Estimates from a network trained on simulations for real and hypothetical materials (not simulated directly):

We ran ML-HSE06, on the structure from r2SCAN on Li₆O₄ (space group P3̄m1) and found that its high-frequency dielectric constant (HSE06) is 2.69.
When PbSHBr (space group C2/m) is calculated with ML-r2SCAN and r2SCAN+rVV10, the electronic part of the relative permittivity (εel) is 5.56.
When ordered As₂Se₁.₅Te₁.₅ (space group Pmc2₁) is calculated with ML-r2SCAN meta-GGA, the ε_elec from r2SCAN is 24.7.
We ran ML-HSE06 hybrid DFT on Mo₂TlH₂Br₇ (space group Pmmn) and found that its electronic part of the relative permittivity (εel) is 4.13.
When CsNa2Be6(DyO3)5 (space group C2) is calculated with ML-HSE06 hybrid DFT, the electronic part of the relative permittivity (εel) is 3.27.
We ran ML-HSE06 hybrid DFT on Ca₂Rb₂Ge₃O₉ (space group Pc) and found that its electronic part of the relative permittivity (εel) is 2.68.
We ran ML-HSE06 hybrid DFT on Ga5P3Se2S (space group Pmm2) and found that its electronic part of the relative permittivity (εel) is 7.49.
We ran ML-HSE06 hybrid DFT on VLiRb₂S₄ (space group Fddd) and found that its electronic part of the relative permittivity (εel) is 3.63.